Rough figures, taken from calculations and perturbed at random.

Checked the approximate r2SCAN+rVV10 with HSE06 band edges valence band offset Ev(TiS3) − Ev(CaO2) for monoclinic TiS3(001) on top of tetragonal CaO2(001) and got about 1.04 eV.
The approximate r2SCAN (Ansatz, on VASP's structure, k points: 4) prediction for the segregation energy with respect to a bulk site of S for Si in plane 2 (site 3, with 3 Ti and 3 Si as neighbours) at a contact of amorphous Ti0.50Si0.50 on Si, sample 11 is about -2.22 eV.
The table lists the approximate DFT (r2SCAN) ΔE for impurity transfer (bulk Si → bulk Si0.75Ge0.25) for the bromine interstitial defect at the interface formed by Si0.75Ge0.25 on the (110) face of silicon (areal density 1.19 × 10¹⁴ cm⁻²) (remark: another sort of site lies lower; the alloy is an ordered stand-in) as -0.1 eV.
Density functional theory with approximate r2SCAN with HSE06 band edges puts the barrier height ΦBn for MgPd in contact with α-Ga2O3(0001) (remark: this method failed its lab check) at about 0.50 eV.
Within the approximate DFT (r2SCAN) approximation, the E_seg (from bulk Si) for carbon substituted for germanium or silicon at the interface of Ge grown on Si(001) (areal density 0.84 × 10¹⁴ cm⁻²) takes the value -0.1 eV.
For reference, the approximate DFT (r2SCAN) segregation energy at the most favorable site for scandium in nickel at 850 K is -1.2 eV.
For a system consisting of the B_C–Ga_Si center in 4H-silicon carbide (P6_3mc) (remark: B_C–Ga_Si(+4) can rearrange into a lower defect; B_C–Ga_Si(+4) may not be converged; at or just beyond a band edge in HSE06), the approximate hybrid DFT (HSE06) trap level Et − Ev (0/4+) is about 0.3 eV.
Entry for WSe2 on GeH: approximate r2SCAN+rVV10 with HSE06 band edges conduction band offset Ec(WSe2) − Ec(GeH) = -0.42 eV.
